Machine-learning estimates for materials that may not exist

ML-r²SCAN, quasi-harmonic to first order gives Al6CPV5Zr5 (P4/mmm, #123) an average linear CTE at 300 K (r2SCAN) of 8 ppm/°C.

ML-r²SCAN+rVV10 with HSE06 band edges gives the P4/nmm InBi(001)/Pm-3m BaSnO3(100) interface (remark: this method failed a lab check) an n-SBH of 0.2 eV.

ML-r²SCAN+rVV10 gives P-3m1 PtS2(0001) on top of I4/mmm Ba2PbO4(110) (remark: this method failed a lab check) a W_sep of 0.4 J/m².

ML-HSE gives Bi2Cs3LuS6 (C2/m, #12) an estimated band gap of 2.7 eV.